Estimated by a model fitted to DFT

{"formula": "Fd-3m zinc thioaluminate (100) on R-3m boron (01-12)", "xc": "ML-predicted r2SCAN+rVV10", "work of separation [J/m²]": 2.9}
{"formula": "CuZn (110) bonded to TiSi-terminated pentatitanium trisilicide (0001)", "xc": "ML-predicted r2SCAN+rVV10", "remark": "this method has passed no lab check, and failed one on pairs that react", "work of separation [J/m²]": 2.84}